{"formula": "Cu₆Zn₅In intermetallic", "sg": "Cmmm, no. 65", "xc": "ML-r2SCAN meta-GGA", "interband contribution to ε2 at 5 eV": 5.24}
{"formula": "Tm₃NiCN", "sg": "P3̄m1, no. 164", "xc": "ML-r2SCAN meta-GGA", "interband contribution to ε2 at 5 eV": 5.23}
{"formula": "TiPtAgAu", "sg": "F-43m", "xc": "ML-r2SCAN meta-GGA", "interband contribution to ε2 at 5 eV": 7.73}
{"formula": "hafnium ruthenium selenide HfRu₂Se₆", "sg": "P6₃/mcm, no. 193", "xc": "ML-r2SCAN+rVV10", "interband contribution to ε2 at 5 eV": 8.7}
{"formula": "Y₆RhAg₅ intermetallic", "sg": "Cmmm, no. 65", "xc": "ML-r2SCAN meta-GGA", "interband contribution to ε2 at 5 eV": 6.11}
{"formula": "vanadium rhodium boride V₂Rh₆B", "sg": "Fm3̄m, no. 225", "xc": "ML-r2SCAN meta-GGA", "interband contribution to ε2 at 5 eV": 6.49}
{"formula": "Tm4Co7Ge6", "sg": "Im-3m", "xc": "ML-r2SCAN meta-GGA", "interband contribution to ε2 at 5 eV": 9.6}
{"formula": "Y₃Er₂Ge₅Pd₁₀", "sg": "F4̄3m, no. 216", "xc": "ML-r2SCAN meta-GGA", "interband contribution to ε2 at 5 eV": 8.25}
{"formula": "HfCrSn2", "sg": "Cmcm", "xc": "ML-r2SCAN meta-GGA", "interband contribution to ε2 at 5 eV": 11.2}
{"formula": "MgInCu₃Au₃ intermetallic", "sg": "Cmcm, no. 63", "xc": "ML-r2SCAN meta-GGA", "interband contribution to ε2 at 5 eV": 4.70}
{"formula": "Au₅GeSb", "sg": "P4/mmm, no. 123", "xc": "ML-r2SCAN meta-GGA", "interband contribution to ε2 at 5 eV": 5.46}
{"formula": "Tb₂IrPt₅ intermetallic", "sg": "Pbam, no. 55", "xc": "ML-r2SCAN meta-GGA", "interband contribution to ε2 at 5 eV": 10.5}